Surrogate-model predictions for possibly hypothetical materials (not simulated directly):

formula; space group; case; method; remark; result
rhombohedral FeMg2AsO6; R3; V_O; ML-DD-RSH-CAM; further charges may be stable; transition level above valence band (+1/0) 3.67 eV
tetragonal Co2Hf2Sc; P4/mbm; -; ML-DFT-r2SCAN; -; shear modulus 32.3 GPa
Tm5Mg2Ge; I4/mcm; -; ML-DFT-r2SCAN; -; plasma frequency 2.00 eV
Sc2NiIn; Fm-3m; (321) surface; ML-DFT-r2SCAN; -; work function 3.54 eV